Learned estimates of DFT results for materials that may not exist.

Calculations on PtBa$_{3}$S$_{2}$ (Immm) with ML-r²SCAN+rVV10 (remark: without LO-TO splitting) yield a highest zone-center phonon frequency of 189 cm⁻¹.

With ML-r²SCAN+rVV10, we obtain for GaScAs$_{2}$ (Pna2$_{1}$) (remark: without LO-TO splitting) a highest zone-center phonon frequency of 289 cm⁻¹.

With ML-r²SCAN+U, we obtain for ordered W$_{0.5}$Mo$_{0.5}$O$_{3}$ (P$\bar{1}$) (remark: without LO-TO splitting) a highest zone-center phonon frequency of 1050 cm⁻¹.

Calculations on ordered HfMg$_{0.5}$Zn$_{0.5}$Pd$_{2}$ (P$\bar{4}$) with ML-r2SCAN (remark: without LO-TO splitting) yield a highest zone-center phonon frequency of 216 cm⁻¹.

With ML-r²SCAN+rVV10, we obtain for Al3IrS6 (Cc) (remark: without LO-TO splitting) a highest zone-center phonon frequency of 503 cm⁻¹.

With ML-r²SCAN+U, we obtain for KMnCl$_{3}$·2H$_{2}$O (P$\bar{1}$) (remark: without LO-TO splitting) a highest zone-center phonon frequency of 3706 cm⁻¹.

Calculations on Hg2As2Se2S3 (Cm) with ML-r²SCAN+rVV10 (remark: without LO-TO splitting) yield a highest zone-center phonon frequency of 350 cm⁻¹.

With ML-r2SCAN, we obtain for HfBa$_{2}$OS$_{3}$ (Immm) (remark: without LO-TO splitting) a highest zone-center phonon frequency of 478 cm⁻¹.